Approximate values: calculated results with some random noise added.

Approximate r2SCAN meta-GGA | Al substituting for Ge or Si at the Si0.5Ge0.5/Si(111) heterointerface (0.65×10¹⁴ atoms/cm²) (remark: the alloy is an ordered stand-in) | E(solute at interface) − E(solute in bulk Si0.5Ge0.5) | about 0.1 eV
Within approximate r2SCAN meta-GGA, the E(solute at interface) − E(solute in bulk Si0.5Ge0.5) for S substituting for Ge or Si at the Si0.5Ge0.5/Si(001) heterointerface (0.84×10¹⁴ atoms/cm²) (remark: the alloy is an ordered stand-in) comes to about 0.0 eV.
Checked the approximate r2SCAN meta-GGA E(solute at interface) − E(solute in bulk In0.5Al0.5As) for the In0.5Al0.5As/In0.5Ga0.5As(001) heterojunction with an interfacial S_As defect (1.44×10¹⁴ atoms/cm²) and got about -0.10 eV.
For S_Ge at the GaAs/Ge(001) heterointerface (1.55×10¹⁴ atoms/cm²), approximate HSE06 hybrid DFT gives the interfacial segregation energy (Ge bulk reference) as about -0.76 eV.
With the approximate r2SCAN meta-GGA functional, the interfacial segregation energy (Si bulk reference) for an interfacial C_Ge or C_Si defect in the Ge/Si(110) heterostructure (0.8×10¹⁴ atoms/cm²) works out to -0.04 eV.
Modelling Fe in place of Al or In at the interface of In0.5Al0.5As on InP(001) (1.43×10¹⁴ per cm²) with approximate r2SCAN meta-GGA, one finds that the E(solute at interface) − E(solute in bulk InP) is about -0.09 eV.
The value we adopt for the approximate r2SCAN meta-GGA E(solute at interface) − E(solute in bulk In0.25Ga0.75As) of beryllium sitting on gallium or indium sites where the In0.25Ga0.75As layer meets the underlying GaAs(001) (0.78×10¹⁴ atoms/cm²) is about 0.03 eV.
In the case of F as an interstitial at the interface of In0.5Ga0.5As on InP(001) (1.43×10¹⁴ per cm²), the E(solute at interface) − E(solute in bulk In0.5Ga0.5As) from approximate r2SCAN meta-GGA is about -0.2 eV.
Approximate r2SCAN meta-GGA puts the E(solute at interface) − E(solute in bulk Si0.75Ge0.25) for Pb in place of Ge or Si at the interface of Si on Si0.75Ge0.25(001) (0.83×10¹⁴ per cm²) (remark: the alloy is an ordered stand-in) at 0.00 eV.
[approximate r2SCAN meta-GGA] The E(solute at interface) − E(solute in bulk InP) for silicon sitting on aluminum or indium sites where the In0.5Al0.5As layer meets the underlying InP(001) (1.43×10¹⁴ atoms/cm²) is 0.0 eV.
The E(solute at interface) − E(solute in bulk Si0.5Ge0.5) for interstitial Cu at the Si0.5Ge0.5/Si(110) interface (0.6×10¹⁴ atoms/cm²) (remark: the alloy is an ordered stand-in), according to approximate r2SCAN meta-GGA, is about -0.2 eV.
Turning to C in place of Ge or Si at the interface of Si0.5Ge0.5 on Si(110) (0.6×10¹⁴ per cm²) (remark: the alloy is an ordered stand-in), the approximate r2SCAN meta-GGA E(solute at interface) − E(solute in bulk Si0.5Ge0.5) amounts to -0.09 eV.
The approximate HSE06 hybrid DFT data give the E(solute at interface) − E(solute in bulk In0.5Ga0.5As) for sulfur sitting on arsenic or phosphorus sites where the In0.5Ga0.5As layer meets the underlying InP(001) (1.43×10¹⁴ atoms/cm²) as -0.1 eV.
